interface between crystalline LuCd and amorphous HfO2, with 4.5 O/nm² at the interface | ML-r2SCAN (remark: a learned potential made the glass; this method failed a lab check) | metal gate effective work function 3.45 eV
CaSnO3/SrHfO3 on SrTiO3(001) | an ML model of a dielectric-dependent hybrid with spin–orbit coupling (remark: this method failed a lab check) | hole barrier from the first layer into the second layer -0.36 eV
fcc Ag (110) covered by Heusler Co2FeGa (110) | ML-r²SCAN+rVV10 (remark: this method failed a lab check) | work of separation 2.57 J/m²
glassy Ge35Si11As14Se40 (at.%) | ML-r²SCAN+rVV10 (remark: a learned potential made the glass) | ρ 4.44 g/cm³
hexagonal BiK2Rb4Sb (P-6m2) | ML-HSE06 | estimated VBM–CBM gap 0.44 eV
orthorhombic AlHg2AgS4 (Pmn2_1), hydrogen interstitial (H_i) | ML-HSE06 (remark: further charges may be stable) | ε(+/0) − E_v 1.69 eV
monoclinic Ag2GaAl6ScY3 (C2/m) | ML-r2SCAN | E_form -0.51 eV/atom
monoclinic Ru2GaZn6TaCa3 (C2/m) | ML-r2SCAN | G 32.5 GPa